formula, symmetry, system, method, remark, result
Na₃CePu₂Se₆ (sodium cerium plutonium selenide), "C2/m, No. 12", "sodium vacancy, at the defect's most favorable μ limit", ML-r2SCAN+rVV10 with HSE06 band edges, further charges may be stable, defect formation enthalpy with the Fermi energy at midgap 0.12 eV
Li₂ScIO₆, "R3, No. 146", chromium atom occupying a scandium lattice site, ML-r2SCAN with HSE06 band edges, further charges may be stable, (+1/0) thermodynamic transition level above the valence band edge 1.55 eV
Sr₇Cu₄Tc₆O₂₁ (strontium copper technetium oxide), "P1̄, No. 2", -, ML-HSE06, -, predicted energy gap 1.87 eV
Y₂ZnGa₃ intermetallic, "Cm, No. 8", -, ML-r²SCAN, -, plasma frequency ωp 3.75 eV
ZnIn₂TeSe₃, "P1, No. 1", -, ML-HSE06, -, predicted energy gap 1.70 eV
Ca₂FeInPO₃, "P4/nmm, No. 129", "neutral oxygen vacancy, O-rich conditions", ML-r²SCAN, -, formation energy 4.67 eV
"amorphous Si–Nb–Al–O–N (29.6 at.% Si, 3.5 at.% Nb, 2.1 at.% Al, 51.8 at.% O and 12.9 at.% N)", -, -, an ML model of a learned potential, -, mass density ρm 2.66 g/cm³
Cr₅O₄(BO₃)₂, "P2₁2₁2, No. 18", -, ML-r2SCAN+U, -, effective mass of electrons 6.4 mₑ
ZnPt2P4, Immm, -, ML-r²SCAN, -, ρ(300 K) 39.6 μΩ cm
"junction between InAlAs (37.5% In) and cadmium sulfide, strained to InP (001)", -, -, ML-HSE06 with spin–orbit coupling, this method failed a lab check, conduction-band edge of CdS above that of In₀.₃₇₅Al₀.₆₂₅As -0.71 eV
Ba3SrH4F4, P4/nmm, -, ML-r²SCAN, -, effective mass of electrons 0.76 mₑ
MgZn intermetallic, "Pmma, No. 51", -, ML-r²SCAN, -, formation energy from the elements -0.07 eV/atom
K₂Tl₃H₂Se₃I₁₃, "P1, No. 1", -, ML-HSE06, -, formation energy from the elements -0.46 eV/atom
iridium triarsenide, "Im3̄, No. 204", germanium atom occupying an arsenic lattice site, ML-DD-RSH-CAM, further charges may be stable, (0/-1) thermodynamic transition level above the valence band edge 0.00 eV
orthorhombic barium metaniobate, "C222₁, No. 20", -, ML-HSE06, -, ε(0) 47.9
AgPbBr3, Cmcm, "(151) surface, from the bulk band edges", ML-r2SCAN+rVV10, -, IP 6.28 eV